According to ML-r2SCAN meta-GGA, amorphous 74.2SiO2–19.5Sc2O3–6.3Y2O3 (mol%) (remark: a learned potential made the glass) has a formation energy of -3.2 eV/atom.